Approximate values from a learned model

TlAgSe (Pnma), (102) surface, from the bulk band edges
functional: ML-HSE06
ionisation energy: 4.64 eV

amorphous Pb0.53Hf0.29Nb0.18O1.56
functional: ML-r2SCAN
remark: a learned potential made the glass
dielectric constant κ (static): 22.0

Mg2CuSeO6 (C2/c, No. 15)
functional: ML-r2SCAN
electron effective mass: 4.9 m₀

ordered Ta0.5Nb0.5Se2 (P-6m2, No. 187), (11-22)-oriented surface
functional: an ML model of the study of adsorption in HSE06 (starting from r2SCAN's structures)
HSE06-calculated sulfur adsorption energy ΔE_S: -0.66 eV

amorphous Fe83P11Si6
functional: ML-r2SCAN
remark: a learned potential made the glass
mass density (ρ): 7.17 g/cm³

wurtzite-structured AlN(10−10) covered by V(110)
functional: ML-r2SCAN+rVV10 with HSE06 band edges
n-type SBH: 2.60 eV

TaRhCa2O6 (P21/c, No. 14)
functional: ML-r2SCAN
mh*: 3.4 m₀

SrTi0.75Zr0.25O3/LaScO3, pseudomorphic on Ba0.5Sr0.5TiO3(001)
functional: an ML model of a dielectric-dependent hybrid with spin–orbit coupling
remark: this method failed a lab check
barrier height for electrons going from SrZr0.25Ti0.75O3 to LaScO3: 2.54 eV

amorphous Ga66Sb20Si14
functional: ML-r2SCAN+rVV10
remark: a learned potential made the glass
mass density (ρ): 5.42 g/cm³

P63/mmc YSF(0001)/P3121 Se(10-10) interface
functional: ML-r2SCAN+rVV10 with HSE06 band edges
barrier height for holes going from YSF to Se: -0.94 eV

cadmium niobate (Fd-3m, No. 227), V(Cd) migration, ion charge: 2, path: the easiest
functional: ML-r2SCAN on a learned potential's paths
Em: 1.52 eV

HfScNaO4 (Pbcm, No. 57), (211)-oriented surface, from the bulk band edges
functional: ML-HSE06
ionisation energy: 7.10 eV

TiGeO4 (F-43m), Fe on Ge's site
functional: ML-r2SCAN with HSE06 band edges
remark: further charges may be stable
(-/0) defect level above the top of the valence band: 2.76 eV

RuTe2 (Pa-3), N on Te's site
functional: ML-HSE06
remark: further charges may be stable
(0/+) defect level above the top of the valence band: 0.50 eV

Sc4O3 (I41/amd, No. 141), neutral Sc vacancy (V(Sc)), in the scandium-rich limit
functional: ML-r2SCAN
energy of formation: 1.17 eV

zinc metavanadate (C2/m, No. 12)
functional: ML-HSE06
εs: 18.6

RbAgNpS3 (Cmcm), at 300 K
functional: ML-r2SCAN+rVV10
κL (isotopically pure): 2.35 W m⁻¹ K⁻¹

CrTiO3 (R-3, No. 148), one titanium and one chromium atom with their lattice sites swapped, charge: 0
functional: ML-r2SCAN+U
energy cost of swapping two nearby atoms: 0.31 eV

ZrBeBC (P-3m1)
functional: ML-r2SCAN
electrical resistivity at 300 K: 26.0 uOhm cm

ordered Ta0.9Nb0.1 (Cmmm, No. 65)
functional: ML-r2SCAN
compression modulus: 198 GPa

a-SiO2/a-HfO2 heterostructure with a ternary oxide interlayer of 50 cation% Mo and 50 cation% La
functional: ML-r2SCAN
remark: a learned potential made the glass; this method failed a lab check; the HfO2 is largely crystalline
Vth change: -0.439 V

Cd6Si4Ge2As3N9 (C2, No. 5), N vacancy (V(N))
functional: ML-r2SCAN with HSE06 band edges
remark: further charges may be stable
(-/0) defect level above the top of the valence band: 1.78 eV

InCaBaSbO6 (R3, No. 146)
functional: ML-HSE06
predicted electronic band gap: 3.55 eV

β-Ga1.75In0.25O3/β-Al0.25In0.5Ga1.25O3, pseudomorphic on β-Al0.5Ga1.5O3(010)
functional: an ML model of a dielectric-dependent hybrid with spin–orbit coupling
remark: this method failed a lab check
barrier height for holes going from β-In0.25Ga1.75O3 to β-Al0.25In0.5Ga1.25O3: -0.18 eV